In place of calculations or measurements, all entries below give a machine-learned model's estimate of what the named method would yield. Some random noise has been added.

For the binding energy of the complex (neutral pair from neutral constituents, energy released on pairing) for the hafnium-platinum pair (Hf_i–Pt_B) in c-boron nitride, the ML-predicted HSE06 value is 2.34 eV.
For interstitial Cr next to interstitial Pt in beta-Si3N4 (P63/m), ML-predicted HSE06 gives the Eb (positive means attraction) for neutral pair from neutral constituents as about 2.5 eV.
Using ML-predicted HSE06, we find that the complex binding energy for neutral pair from neutral constituents (isolated defects minus complex) for Nb on Ca's site next to interstitial W in CaF2 (Fm-3m) is 2.5 eV.
ML-predicted HSE06 predicts the binding energy (positive if they attract) (between neutral defects) for Se on O's site next to interstitial Co in anatase TiO2 (I41/amd) to be 0.3 eV.
The ML-predicted HSE06 number for the defect binding energy (pair and separate parts all uncharged, positive means bound) of an extra Fe atom on the monolayer adjacent to a single Pd adatom in MoS2 monolayer is 1.77 eV.
Within ML-predicted HSE06, the binding energy (neutral defects, positive = bound) for interstitial Ta next to interstitial Ti in BN (F-43m) comes to about 3.4 eV.
The table lists the ML-predicted HSE06 binding energy (isolated defects minus complex) for neutral pair from neutral constituents for the complex formed by a rhenium-for-aluminum substitution and carbon at an interstitial site in rhombohedral LaAlO3 as 2.39 eV.
The ML-predicted HSE06 prediction for the pairing energy (neutral defects, positive if bound) of a pair made of a Re-for-Zr substitution and a Fe interstitial in monoclinic zirconium(IV) oxide is 4.24 eV.
